Properties predicted by machine learning for possibly hypothetical materials

We ran ML-r²SCAN+U+rVV10 on SeH10Br3MnNO2 (space group P21/c) and found that its distance to the next conduction band of its spin is 0.15 eV.
When CuPbInTe3 (space group Cm) is calculated with ML-r²SCAN+rVV10, the distance to the next conduction band of its spin is 0.39 eV.
When Na3YPu2Se6 (space group I-42d) is calculated with ML-r²SCAN+rVV10, the distance to the next conduction band of its spin is 0.01 eV.
When Na2GdNpBr8 (space group P-1) is calculated with ML-r²SCAN+U, the distance to the next conduction band of its spin is 0.03 eV.
When Rb2LiFe(CN)6 (space group Fm-3m) is calculated with ML-DFT-r2SCAN, the distance to the next conduction band of its spin is 2.79 eV.
We ran ML-r²SCAN+rVV10 on TlCeS2 (space group R-3m) and found that its distance to the next conduction band of its spin is 0.01 eV.
We ran ML-r²SCAN+U on Li3MnCoC4O12 (space group P-1) and found that its distance to the next conduction band of its spin is 0.30 eV.
When K3Hg2CuF9 (space group C2/m) is calculated with ML-DFT-r2SCAN, the distance to the next conduction band of its spin is 0.71 eV.
We ran ML-DFT-r2SCAN on TlPu(CO3)2 (space group C2/c) and found that its distance to the next conduction band of its spin is 0.01 eV.
We ran ML-r²SCAN+U on Co5ScO8 (space group R-3m) and found that its distance to the next conduction band of its spin is 0.05 eV.
We ran ML-r²SCAN+U on MgTiMoO4 (space group Imma) and found that its distance to the next conduction band of its spin is 0.04 eV.
We ran ML-DFT-r2SCAN on BaMnAsF (space group P4/nmm) and found that its distance to the next conduction band of its spin is 0.00 eV.